Formula	Space group	System	Method	Remark	Result
PH18C4SN5O7	No. 2	-	ML-r2SCAN+rVV10	-	electron effective mass 6.4 m0
Pt3Sn(111) on C-ended MoC(0001) (tungsten carbide structure)	-	-	ML-r2SCAN+rVV10	this method failed a lab check	work of separation 3.82 J/m2
Hf2ON2	No. 1	Na interstitial	an ML model of the study of a defect (r2SCAN, against HSE06's band edges)	further charges may be stable	defect formation energy E_f (E_F at midgap, most favorable chemical potentials) 2.39 eV
GaSr4S2	No. 63	-	ML-DFT-HSE06	-	predicted band gap 0.00 eV